Properties predicted by machine learning for possibly hypothetical materials.

Compound  Space group  Functional  Result
Ca6U2Zn2Ni8Au5  Imm2  ML-r2SCAN  plasma frequency 2.2 eV
trigonal ZrTaNb5Sn  P-3m1, no. 164  ML-r2SCAN  plasma frequency 3.7 eV
orthorhombic PdAl6  Cmcm, no. 63  ML-r2SCAN  plasma frequency 5.8 eV
hexagonal La4Co3Si8Ru9  P6/mmm, no. 191  ML-r2SCAN  plasma frequency 2.7 eV
LaMgCu  P-62m  ML-r2SCAN  plasma frequency 3.2 eV
Sr5W4  I4/mmm  ML-r2SCAN  plasma frequency 2.4 eV
ScPo  P-3m1  ML-r2SCAN  plasma frequency 2.6 eV
cubic Zn2TaMo  F-43m, no. 216  ML-r2SCAN  plasma frequency 5.4 eV
cubic TiAu3Al  Pm-3m, no. 221  ML-r2SCAN  plasma frequency 4.1 eV
rhombohedral Y4LaMg2  R-3m, no. 166  ML-r2SCAN  plasma frequency 2.1 eV
Ti2Nb4In3C3  C2/c  ML-r2SCAN  plasma frequency 3.0 eV
rhombohedral LaMgPdRh  R3m, no. 160  ML-r2SCAN  plasma frequency 3.5 eV
tetragonal Y2CoIr4In3  P-4m2, no. 115  ML-r2SCAN  plasma frequency 2.7 eV
Sr6SRh  Amm2  ML-r2SCAN+rVV10  plasma frequency 1.9 eV
Pr4Si3  I-43d  ML-r2SCAN  plasma frequency 0.7 eV
rhombohedral Ti8Ga3Co12Ni9  R3m, no. 160  ML-r2SCAN  plasma frequency 2.0 eV
cubic SrY3Te4  Pm-3m, no. 221  ML-r2SCAN+rVV10  plasma frequency 4.9 eV
trigonal Ho28Cr4Ni21Ag3Te7O  P3m1, no. 156  ML-r2SCAN  plasma energy in r2SCAN 1.5 eV
Ti2Cr10Re3Pd10Pt15  R3m  ML-r2SCAN  plasma frequency 2.3 eV
tetragonal HfFe8AgSn3  I-4m2, no. 119  ML-r2SCAN  plasma frequency 3.4 eV
tetragonal Sr3Nb2S7  I4/mmm, no. 139  ML-r2SCAN  plasma energy in r2SCAN 3.1 eV
cubic Cu3WTe4  P-43m, no. 215  ML-r2SCAN  plasma frequency 1.7 eV
Co2IrAs6  P-31m  ML-r2SCAN  plasma frequency 3.0 eV
monoclinic Zn7Au3  C2/m, no. 12  ML-r2SCAN  plasma frequency 8.0 eV